Task: estimate the ML-hybrid DFT (HSE06) result for orthorhombic CsCaI3 (cesium calcium iodide) (space group Pnma).
Answer: electronic permittivity 3.3

Task: estimate the ML-hybrid DFT (HSE06) result for orthorhombic HgFeK5Cl10 (space group Pnn2).
Answer: electronic permittivity 2.7

Q: What does ML-HSE06, on the structure from r2SCAN+U give for monoclinic Sc2NiO5 (space group P2_1/m)?
A: The electronic permittivity is 6.2.

Q: What does ML-HSE06, on the structure from r2SCAN+rVV10 give for K6Cd4Sb2Se3S9 (space group Cmc21)?
A: The electronic permittivity in HSE06 is 4.5.

Q: What does ML-hybrid DFT (HSE06) give for monoclinic SnSi2O6 (space group C2/m)?
A: The electronic permittivity is 3.0.

Q: What does ML-r2SCANh give for K2Cu7Si4O16 (space group P63/mmc)?
A: The electronic permittivity is 3.2.

Q: What does ML-r2SCANh give for NbBiO4 (space group Pc)?
A: The electronic permittivity is 5.5.

Q: What does ML-hybrid DFT (HSE06) give for rhombohedral SrRaO2 (space group R-3m)?
A: The electronic permittivity is 3.6.